ML estimates for known or invented materials:

Compound  Theory  Density (d) [g cm⁻³]
amorphous Si54La37Ti9 oxide  an ML model of a learned potential  4.0